Estimated by a model fitted to DFT

ML-estimated r2SCAN predicts that interstitially diffusing W, q = +4 in HfO2 (Pca21) (polar orthorhombic) has a rate-limiting migration barrier of 2.81 eV.
ML-r2SCAN predicts that interstitial Ag, q = 0 in α-Al2O3 has a migration energy of 1.31 eV.